LaAlO3/BaZr0.5Sn0.5O3 on LaAlO3(001)
functional: an ML model of a dielectric-dependent hybrid+SOC
remark: this method failed a lab check
conduction band discontinuity ΔEc (positive if higher in BaZr0.5Sn0.5O3): 0.66 eV

KTaO3/SrSnO3 heterostructure on GdScO3(001)
functional: an ML model of a dielectric-dependent hybrid+SOC
remark: this method failed a lab check
conduction band discontinuity ΔEc (positive if higher in SrSnO3): 0.31 eV

LaInO3/SrTi0.25Ge0.75O3 on LaAl0.75Sc0.25O3(001)
functional: an ML model of a dielectric-dependent hybrid+SOC
remark: this method failed a lab check
conduction band discontinuity ΔEc (positive if higher in SrTi0.25Ge0.75O3): -0.96 eV

SrSnO3/SrZrO3 on SrTiO3(001)
functional: an ML model of a dielectric-dependent hybrid+SOC
remark: this method failed a lab check
conduction band discontinuity ΔEc (positive if higher in SrZrO3): 1.54 eV

β-Al1.25In0.5Ga0.25O3/β-(InxGa1−x)2O3 (x = 0.125) heterostructure on β-AlGaO3(001)
functional: an ML model of a dielectric-dependent hybrid+SOC
remark: this method failed a lab check
conduction band discontinuity ΔEc (positive if higher in β-In0.25Ga1.75O3): -0.58 eV

Ba0.5Ca0.5Sn0.5Ti0.5O3/SrHfxTi1−xO3 (x = 0.25) heterostructure on KTaO3(001)
functional: an ML model of a dielectric-dependent hybrid+SOC
remark: this method failed a lab check
conduction band discontinuity ΔEc (positive if higher in SrHf0.25Ti0.75O3): -0.98 eV

NaTaxNb1−xO3 (x = 0.5)/KTaO3 heterostructure on LaGa0.25Sc0.75O3(001)
functional: an ML model of a dielectric-dependent hybrid+SOC
remark: this method failed a lab check
conduction band discontinuity ΔEc (positive if higher in KTaO3): 0.10 eV

SrHfxSn1−xO3 (x = 0.5)/LaScO3 heterostructure on PbSnO3(001)
functional: an ML model of a dielectric-dependent hybrid+SOC
remark: this method failed a lab check
conduction band discontinuity ΔEc (positive if higher in LaScO3): -0.02 eV